Machine-learning estimates, not calculations

formula, space group, case, theory, remark, result
C-type Y2O3, -, C–Si complex (CO–SiY), estimated HSE06, shallow levels aren't counted, (-/3-) transition level above the valence band 5.32 eV
ZrO2, P42/nmc, "Ni migration by the interstitial mechanism, tetragonal, charge +2", surrogate r2SCAN, -, migration barrier 2.27 eV
diamond cubic Si, Fd-3m, interstitial Mn next to interstitial N, surrogate HSE06, -, Eb (> 0 is attractive) for neutral defects 2.47 eV
C, Fd-3m, "C-vacancy-assisted migration of C-site Co, diamond-cubic, neutral charge state", surrogate HSE06, -, migration barrier 6.71 eV
InP, -, F–In complex (F(P)–In(i)), ML-predicted HSE06, -, Eb (> 0 is attractive) for F(P) (q = 0) + In(i) (q = +1) ⇌ (F(P)–In(i)) (q = +1) 1.4 eV
HfO2, P21/c, "Al migration by the interstitial mechanism, monoclinic, charge +1", estimated r2SCAN, -, migration barrier 2.5 eV
zinc-blende SiGe, F-43m, "In on Si's site next to interstitial N, an ordered alloy", estimated HSE06, -, Eb (> 0 is attractive) for neutral defects 0.75 eV
α-SnO, P4/nmm, Si–vacancy complex (SiSn–VSn), estimated HSE06, shallow levels aren't counted, (0/-) acceptor level above the valence band 0.1 eV
low quartz (SiO2), -, C–Sr complex (CO–SrSi), ML-estimated HSE06, shallow levels aren't counted, (2+/+) double donor level below the conduction band 5.24 eV
ZnGaInO4, P2/m, "Nb–Sn complex (NbIn–SnZn), ordered alloy", surrogate HSE06, -, Eb (> 0 is attractive) for Nb(In) (q = +2) + Sn(Zn) (q = +1) + e⁻ ⇌ (Nb(In)–Sn(Zn)) (q = +2) -0.21 eV
4H-SiC, P63mc, Ca–N complex (CaC–NC), ML-predicted HSE06, shallow levels aren't counted, (2+/+) double donor level above the valence band 0.63 eV
GaP, -, "migration of the Br interstitial, 3+ charge state", ML-predicted HSE06, -, migration barrier 1.78 eV
ordered Hf0.5Zr0.5O2, Pc, "Ga–Zn complex (GaZr–ZnHf), ordered alloy", ML-HSE06, shallow levels aren't counted, (+/0) donor level above the valence band 0.63 eV
bixbyite In2O3, -, Se–W complex (SeO–WIn), ML-predicted HSE06, -, Eb (> 0 is attractive) for neutral defects 0.16 eV
anatase (TiO2), -, Sn–C complex (Sn(Ti)–C(i)), estimated HSE06, -, Eb (> 0 is attractive) for EF = Ev + Eg/2 0.1 eV
Rh, -, Rh-vacancy-assisted migration of Rh-site C, ML-r2SCAN, -, migration barrier 1.3 eV
rhombohedral AlLaO3, R-3c, Si–Zn complex (SiAl–ZnAl), ML-predicted HSE06, -, Eb (> 0 is attractive) for Si(Al) (q = +1) + Zn(Al) (q = +1) ⇌ (Si(Al)–Zn(Al)) (q = +2) 0.08 eV
corundum (Al2O3), -, Ga–P complex (GaAl–PO), ML-HSE06, -, Eb (> 0 is attractive) for Ga(Al) (q = 0) + P(O) (q = -1) ⇌ (Ga(Al)–P(O)) (q = -1) 0.56 eV
CaF2, Fm-3m, "La migration by the interstitial mechanism, fluorite-type, charge +3", surrogate HSE06, -, migration barrier 3 eV
zircon-type HfSiO4, -, Ga–Sc complex (GaHf–ScHf), surrogate HSE06, -, Eb (> 0 is attractive) for neutral defects 0.54 eV
BeO, P63mc, "migration of the Hf interstitial, wurtzite, 4+ charge state", estimated r2SCAN, -, migration barrier 2.86 eV
GeO2, P3121, "migration of the N interstitial, α-quartz, 1+ charge state", ML-estimated r2SCAN, -, migration barrier 1.32 eV
2H-WS2, P63/mmc, interstitial Co next to interstitial Cu, ML-HSE06, -, Eb (> 0 is attractive) for Co(i) (q = 0) + Cu(i) (q = 0) ⇌ (Co(i)–Cu(i)) (q = 0) 0.72 eV
cubic BAs, -, Sc–Si complex (ScB–SiB), ML-predicted HSE06, -, Eb (> 0 is attractive) for EF = Ev + Eg/2 0.02 eV